Estimates, from a fitted model

ML-estimated thermal conductivity [W/(m K)]
Ti6CoBi2 intermetallic = 9.0
Si3Sb2O9 = 3.16
sodium manganese gold antimonide (Na7Mn12Au3Sb9) = 2.01
cobalt dinitride (CoN2) = 40.2
Zn0.81Cd0.19Te = 3.39
sodium lanthanum zirconium oxide (NaLaZr2O6) (R-3c) = 2.55
CeN2Ni2 = 5.4
Hf0.9Gd0.1O1.9009 = 3.46
KBr0.99Cl0.01O3 = 1.15
tantalum cobalt sulfide (Ta2CoS6) (C2/m) = 7.3
Ca2.88Co0.09Mn0.03Al1.92Pt0.08Si3O12 = 6.2
Li9TlTe5 = 1.55
Nd2Ge2O7 = 2.21
GaS0.2Se0.8 = 9.2
calcium tantalum fluoride (CaTa2F12) = 1.35
rubidium sodium oxide (RbNa5O3) = 2.65